Rough figures, taken from calculations and perturbed at random.

For the P-Re pair (P_S–Re_Mo) in 2H-MoS2 (remark: the donor level of Re_Mo is probably too deep), the approximate HSE06 E_bind (neutral pair from neutral constituents, positive = bound) is 1.3 eV.
Our approximate HSE06 estimate of the E_bind (neutral pair from neutral constituents, positive = bound) for the H-O pair (H_i–O_i) in monoclinic ZrO2 is 2.28 eV.
If approximate HSE06 is used for Al on La's site next to interstitial H in hexagonal La2O3 (P-3m1), the resulting E_bind (neutral pair from neutral constituents, positive = bound) is 1.31 eV.
Approximate HSE06 | the F-S pair (F_O–S_O) in β-Ga2O3 (#12) | E_bind (neutral pair from neutral constituents, positive = bound) | -0.1 eV
Modelling the C-Si pair (C_O–Si_Hf) in ferroelectric orthorhombic HfO2 with approximate HSE06, one finds that the E_bind (neutral pair from neutral constituents, positive = bound) is 2.13 eV.
Approximate HSE06 | the O-O pair (O_i–O_i) in o-HfO2 (#29) | E_bind (neutral pair from neutral constituents, positive = bound) | -0.22 eV
If you need the E_bind (neutral pair from neutral constituents, positive = bound) for the Sb-N pair (Sb_Si–N_i) in Si, approximate HSE06 gives 1.0 eV.
Approximate HSE06 | the La-Mg pair (La_Zr–Mg_Zr) in baddeleyite (ZrO2) (remark: the host may rearrange around La_Zr–Mg_Zr(0)) | E_bind (neutral pair from neutral constituents, positive = bound) | about 0.80 eV
The E_bind (neutral pair from neutral constituents, positive = bound) obtained with approximate HSE06 for the Mg-Na pair (Mg_Cu–Na_Cu) in cuprite (Cu2O) (remark: the host may rearrange around Mg_Cu–Na_Cu(0)) is 0.20 eV.
The E_bind (neutral pair from neutral constituents, positive = bound) that approximate HSE06 assigns to Sn on Zn's site next to a vacancy of O in wurtzite ZnO (P63mc) is 0.84 eV.
We consider the C-H pair (C_N–H_i) in h-BN (#194), for which the approximate HSE06 E_bind (neutral pair from neutral constituents, positive = bound) is 4.3 eV.
The entry for the N-N pair (N_Si–N_Si) in Si records the approximate HSE06 E_bind (neutral pair from neutral constituents, positive = bound) as 3.07 eV.
The E_bind (neutral pair from neutral constituents, positive = bound) for C on O's site next to interstitial Li in alpha-quartz SiO2 (P3221), according to approximate HSE06, is about 4.3 eV.
